A fitted model's guesses (not simulated directly):

ML-r2SCAN+rVV10 run on film of C2/m Ni3Sn4(100) on P63/mmc NiAs(10-11), lattice match 4 (remark: this method failed a lab check) finished: work per unit area to separate the interface into two free surfaces = 2.6 J/m^2
ML-r2SCAN+rVV10 run on Fm-3m Li2O(111) on Fm-3m Cu(100), fit 3 (remark: this method failed a lab check) finished: work per unit area to separate the interface into two free surfaces = 0.8 J/m^2
ML-r2SCAN+rVV10 run on film of P63/mmc MoS2(0001) on I-42d CuAlSe2(101) (remark: this method failed a lab check) finished: work per unit area to separate the interface into two free surfaces = 0.2 J/m^2
ML-r2SCAN+rVV10 run on film of P-3m1 SnS2(0001) on Pnnm RuAs2(010) (remark: this method failed a lab check) finished: work per unit area to separate the interface into two free surfaces = 0.4 J/m^2
ML-r2SCAN+rVV10 run on film of Fm-3m KCl(110) on R-3m RbYS2(10-14) (remark: this method failed a lab check) finished: work per unit area to separate the interface into two free surfaces = 0.4 J/m^2
ML-r2SCAN+rVV10 run on film of C2/c Bi2Se3O10(100) on Pbcn Mo2C(010) (remark: this method failed a lab check) finished: work per unit area to separate the interface into two free surfaces = 3.1 J/m^2
ML-r2SCAN+rVV10 run on film of R-3m MgAl2Se4(0001) on Pca21 ZrO2(100) (remark: this method failed a lab check) finished: work per unit area to separate the interface into two free surfaces = 0.3 J/m^2
ML-r2SCAN+rVV10 run on film of Fm-3m KCl(100) on F-43m YNiSb(110), lattice match 3 (remark: this method failed a lab check) finished: work per unit area to separate the interface into two free surfaces = 0.5 J/m^2